Q: What does ML-r2SCAN and PBEsol+U give for CoAl2Se4 (#82)?
A: The maximum harvesting FOM (e31,f)²/(ε_0ε_r) is 0.15 GPa.

Task: estimate the ML-r²SCAN result for RaUSn3O7 (#190).
Answer: maximum harvesting FOM (e31,f)²/(ε_0ε_r) 1.38 GPa